{"compound": "SbSc3Se2", "space_group": "C2/c, monoclinic", "system": "neutral vacancy on the selenium sublattice (VSe), Se-rich conditions", "method": "ML-r²SCAN", "defect formation enthalpy ΔH_f [eV]": 4.15}
{"compound": "Ga3Mg3Pd2Pt", "space_group": "P-6, hexagonal", "method": "ML-r²SCAN", "ħω_p [eV]": 5.13}
{"compound": "MgS0.9375Te0.0625/AlAs0.625P0.375, strained to GaAs (001)", "method": "ML-HSE06 + SOC", "remark": "this method failed a lab check", "valence-band edge of MgS0.9375Te0.0625 above that of AlAs0.625P0.375 [eV]": -1.28}
{"compound": "ML PtS2/Sn (101) interface", "method": "ML-r2SCAN+rVV10", "unrelaxed work of separation W_sep [J/m^2]": 0.48}
{"compound": "largely disordered SrZr on amorphous Al2O3 with 4.5 O/nm² between them", "method": "ML-r²SCAN", "remark": "a learned potential made the glass", "unrelaxed work of separation [J/m^2]": 3.00}
{"compound": "hexagonal La (0001)/zinc-blende BN (111)B stack, lattice match 2", "method": "ML-r2SCAN+rVV10 with HSE06 band edges", "remark": "this method failed a lab check", "E_c − E_F at the interface [eV]": 3.29}
{"compound": "a-(HfO2)0.878(TiO2)0.071(Ta2O5)0.02(SiO2)0.031", "method": "ML-r²SCAN", "remark": "a learned potential made the glass", "static relative permittivity ε_r": 19.1}
{"compound": "Ge2TeSe", "space_group": "R3m", "system": "As on Se's site", "method": "ML-r2SCAN+rVV10 with HSE06 band edges", "remark": "further charges may be stable", "(0/1-) CTL above the VBM [eV]": 0.00}
{"compound": "dinickel silicide(0001) slab", "space_group": "P63/mmc, hexagonal", "method": "ML-r²SCAN", "work function Φ [eV]": 4.42}
{"compound": "Ag2Al2Th(112) slab", "space_group": "P4/nmm, tetragonal", "method": "ML-RPBE", "ΔE_N (RPBE) [eV]": -1.68}
{"compound": "Cd2Sn2SbP3", "space_group": "C2", "method": "ML-r²SCAN", "ε_∞ (r2SCAN)": 12.9}
{"compound": "amorphous Hf76Sr15Zr9 oxide", "method": "ML-r²SCAN", "remark": "a learned potential made the glass", "static relative permittivity ε_r": 18.1}